Na2SbO(OH)5 (P-1) | ML-r2SCAN shifted to the HSE06 gap | estimated onset energy in excess of the band gap E$_g$: 0.232 eV
ZnH$_{26}$C$_{18}$N$_5$O$_3$ (No. 2) | ML-r2SCAN+rVV10 shifted to the HSE06 gap | estimated onset energy in excess of the band gap E$_g$: 0.066 eV